Approximate values from a learned model for known or invented materials.

crystal  symmetry  method  remark  highest phonon wavenumber at q = 0 (without LO–TO splitting) [1/cm]
Ag2CuFeF7  C2/c  ML-r2SCAN+U  without LO-TO splitting  561